Machine-learning estimates, not calculations

w-AlN, Be_Al-Li_i pair | ML-predicted HSE06 | binding energy for E_F pinned at the valence band's top: 0.47 eV
cubic BN, Na_B-Na_B pair | surrogate HSE06 | reaction energy gain for Na_B(-1) + Na_B(-1) → Na_B–Na_B(-2): 1.25 eV
β-Ga2O3, Cd_Ga-N_O complex | ML-predicted HSE06 | complex binding energy with E_F at mid-gap: -0.03 eV
rutile TiO2, As on O's site next to interstitial H | estimated HSE06 | association energy for As_O(-1) + H_i(+1) → As_O–H_i(0): 0.3 eV
B4 ZnO, extra Zn atom between lattice sites next to substitutional B on the Zn site | ML-HSE06 | energy lowering upon pairing, B_Zn(+1) + Zn_i(+2) → B_Zn–Zn_i(+3): -0.15 eV
zinc-blende InP (F-43m), Ga on In's site next to a vacancy of In | ML-predicted HSE06 | association energy for Ga_In(0) + v_In(-1) → Ga_In–v_In(-1): 0.12 eV
α-quartz SiO2, interstitial Be next to interstitial Na | ML-estimated HSE06 | binding energy in the neutral charge state: 0.63 eV
MgO (Fm-3m), interstitial K next to interstitial Li | estimated HSE06 | binding energy of the neutral pair: -0.07 eV
m-ZrO2, B substituting for Zr next to N on the O site | ML-HSE06 | charge-conserving binding energy for B_Zr(-1) + N_O(-1) → B_Zr–N_O(-2): 0.1 eV
zinc-blende SiGe, 1NN complex of Sb on the Ge sublattice with a single Li interstitial, an ordered alloy | ML-estimated HSE06 | energy lowering upon pairing, Sb_Ge(+1) + Li_i(+1) → Sb_Ge–Li_i(+2): -0.3 eV
In0.5Ga0.5As, with In and Ga in alternate (001) planes (the real alloy is mostly random), H at an interstitial site as a nearest neighbour of one Mg atom in place of a host In atom | ML-HSE06 | Fermi-level-dependent binding energy at the valence band's top: 0.54 eV
sphalerite ZnSe, Ag substituting for Zn with a single Si atom replacing Zn as its nearest neighbour | ML-estimated HSE06 | defect-pair binding energy for Ag_Zn(-1) + Si_Zn(0) → Ag_Zn–Si_Zn(-1): 0.3 eV